Estimates, from a fitted model

# ML-estimated Debye temperature θ_D [K]; ML-estimated volume per atom V₀ [Å³/atom]; ML-estimated bulk modulus K [GPa]; ML-estimated formation enthalpy [eV per atom]; ML-estimated thermal conductivity [W/m·K]
RbB8: 838, 10.54, 136, -0.11, 37.3
Mn2CoAs: 356, 12.65, 134, -0.28, 4.96
ZrTlPd2: 202, 17.70, 130, -0.60, 8.1
Na3Si3Ni3As7: 242, 19.82, 43.6, -0.37, 7.6
AsAl2: 354, 19.25, 69, -0.28, 28.4
AlZrCu: 381, 16.65, 119, -0.48, 17.3
Ba3Ga3Fe3As8: 259, 23.7, 53, -0.68, 1.94
LaAlAu3: 181, 20.3, 103, -0.73, 17.2
Sb0.03Bi0.97: 121, 34.8, 34.3, 0.00, 9.0
Nb5Ga2C3: 505, 13.62, 202, -0.61, 17.0
Dy(Sb3Ru)4: 262, 23.2, 102, -0.34, 2.28
Al10Ga9Os2Ru9: 450, 13.81, 186, -0.56, 9.6
TiCoP: 617, 12.35, 201, -1.11, 11.1
H12CuO4N: 377, 7.95, 21.6, -0.74, 1.61
W3ScO6 (P6322): 400, 11.49, 203, -2.20, 6.2
V2Te5 (Pmmn): 171, 25.9, 34.0, -0.32, 2.76
Cl7Cs2RbTi: 153, 31.5, 13.8, -2.12, 0.467
LaCu0.4Te1.99O0.01: 214, 29.8, 54, -1.40, 1.02
CCeSi2Ta2: 347, 16.66, 156, -0.70, 9.6
Sm3DyB8Ru10: 372, 13.50, 206, -0.50, 11.8
Hg3Si2Te6: 130, 30.6, 28.5, -0.16, 0.64
TbBe13: 903, 9.63, 115, -0.18, 48.8
Hf3AlB2 (P63/mmc): 416, 14.98, 162, -0.68, 26.0
Ba0.6Eu0.4Sn3: 179, 29.1, 39.0, -0.55, 6.0
Si2Yb: 355, 18.34, 84, -0.55, 20.5
Ag2HgI3.99Br0.01: 82.9, 36.4, 13.1, -0.36, 0.328
Nb2P0.07As0.93C: 523, 14.04, 221, -0.75, 28.8
NiPd2Bi2: 175, 18.90, 94, -0.23, 17.7
K0.94Cs0.06B5.67: 834, 10.94, 127, -0.15, 41.0
SmPt2Ge2: 204, 18.41, 141, -0.94, 14.5
TaNi2Sn: 216, 14.46, 174, -0.30, 14.5
AlAg0.368Cu0.032Te2: 191, 30.7, 34.0, -0.49, 1.31